Estimated by a model fitted to DFT

Within estimated r2SCAN+rVV10, DyH2 (111) (Fm-3m)/YNiBi (110) (F-43m) (remark: this method failed a lab check: work of separation) is found to have a work of separation of 1.5 J/m². LaYO3 (110) (Pnma)/MgSiAs2 (100) (I-42d) was studied in estimated r2SCAN+rVV10, where its work of separation equals 2 J/m². Within estimated r2SCAN+rVV10, V3B4 (110) (Immm)/ThOSe (001) (P4/nmm) (remark: this method failed a lab check: work of separation) is found to have a work of separation of 1.1 J/m². Within estimated r2SCAN+rVV10, ScAs (100) (Fm-3m)/BaSiO3 (001) (P212121) (remark: this method failed a lab check: work of separation) is found to have a work of separation of 0.8 J/m². Within estimated r2SCAN+rVV10, La (0001) (P63/mmc)/Ga3PO7 (11-20) (R3m) (remark: this method failed a lab check: work of separation) is found to have a work of separation of 3.6 J/m². AgGaSe2 (103) (I-42d)/BaZnOS (110) (Cmcm) was studied in estimated r2SCAN+rVV10, where its work of separation equals 0.7 J/m². Within estimated r2SCAN+rVV10, Pt (111) in contact with Al-terminated Ta2AlC (0001) (211 MAX structure) (remark: this method has passed no lab check, and failed one on pairs that react) is found to have a work of separation of 5.1 J/m². Within estimated r2SCAN+rVV10, Nb3B2 (100) (P4/mbm)/YZn (100) (Pm-3m) is found to have a work of separation of 3.3 J/m². AlB2 (10-12) (P6/mmm)/Zn2SnO4 (001) (Imma) [spinel (100)] was studied in estimated r2SCAN+rVV10 (remark: this method failed a lab check: work of separation), where its work of separation equals 2.2 J/m². Y3Ge5 (010) (Fdd2)/GeS (100) (Pnma) was studied in estimated r2SCAN+rVV10 (remark: this method failed a lab check: work of separation), where its work of separation equals 0.7 J/m². ZrNi3 (0001) (P63/mmc)/Ba3Nb2O8 (0001) (R-3m) was studied in estimated r2SCAN+rVV10 (remark: this method failed a lab check: work of separation), where its work of separation equals 0.9 J/m². Within estimated r2SCAN+rVV10, AgMg(110) on PtSi(210) (MnP structure) (remark: this method has passed no lab check, and failed one on pairs that react) is found to have a work of separation of 2.1 J/m².